compound, space group, system, functional, remark, result
AgZnAlS₃, I4̄2d, carriers: holes, "ML-HSE06 with spin-orbit coupling where it matters, averaged at 300 K, over all directions", -, average hole effective mass (HSE06) 1.45 m₀
Li₅Si₂BrN₄, C2, -, "ML-r2SCAN, quasi-harmonic to first order", -, mean linear thermal expansion coefficient at 300 K from r2SCAN 14.8 ×10⁻⁶ K⁻¹
Tl₂SnCl₅F, I4mm, (110) face, ML-r2SCAN+rVV10, -, surface energy per unit area 0.20 J/m^2
Na2BeGeS4, P21/c, "(001) surface, from the bulk band edges", ML-DFT-HSE06, -, IP 5.97 eV
Ti₃Re₂OsSi₃, Immm, -, ML-DFT-r2SCAN, -, B_0 238 GPa
Ge2SiMg6, Ibam, -, ML-DFT-r2SCAN, -, ε_elec from r2SCAN 12.9
NaInTe2, R-3m, (10-14) surface, ML-r2SCAN+rVV10, -, IP 5.06 eV
BiAs₇O₁₉, Pc, temperature: 300, ML-DFT-r2SCAN, -, r2SCAN-BTE orientationally averaged lattice thermal conductivity at 300 K in the isotopically pure limit 2.35 W/m·K
Fe5B2Sb, I4/mcm, -, ML-DFT-PBEsol, -, electrical resistivity at 300 K 59 μΩ·cm
glassy Ni₀.₇₉Zr₀.₁₂Al₀.₀₉, -, -, ML-DFT-r2SCAN, a learned potential made the glass, mass density 8.19 g/cm3
Ba₈Sr₁₄Ga₇Pd₁₇Au₂, C2/c, -, ML-DFT-r2SCAN, -, predicted band-gap energy 0.00 eV
rhombohedral Bi₂Te₃ (0001)/orthorhombic Ca₃SiO (110) interface, -, -, ML-r2SCAN+rVV10, this method failed a lab check, work of separation W_sep 0.99 J/m^2
Ti3IrIn2, P-3m1, -, ML-DFT-r2SCAN, -, B_0 131 GPa
KSrVS₄, Pnma, (001) face, ML-r2SCAN+rVV10, -, IP 5.02 eV
TiSnWO7, P21/c, -, ML-DFT-r2SCAN, -, elastic shear modulus 75 GPa
Ni₃GeO₅, C2/m, "(201̄) face, from the bulk band edges", ML-r2SCAN+U, -, IP 5.99 eV
TiPt₈ on ZnTe (110), -, -, ML-r2SCAN with HSE06 band edges, this method failed a lab check, n-type Schottky barrier 1.13 eV
Ba(BO)2(PO4)2, P21/c, -, ML-DFT-HSE06, -, electronic part of the relative permittivity (ε_el) 2.49
BiPaO₄, P2₁/c, "neutral O monovacancy (V_{O}), O-rich", ML-DFT-r2SCAN, -, formation enthalpy 4.26 eV
MnAg₃Zn₁₂, P4/mmm, -, ML-DFT-r2SCAN, -, predicted band-gap energy 0.00 eV
amorphous Zr79Sr12Hf9 oxide, -, -, ML-r2SCAN+rVV10, a learned potential made the glass, mass density 5.69 g/cm3
SrFe₂Ta₂O₉, Cmc2₁, -, ML-DFT-r2SCAN, -, hole effective mass m_h* 4.3 m₀
Hf3Ir2Cu, Pnma, -, ML-DFT-r2SCAN, -, predicted band-gap energy 0.00 eV
KAs4O6At, P6/mmm, (11-20) surface, ML-DFT-r2SCAN, -, surface energy per unit area 0.34 J/m^2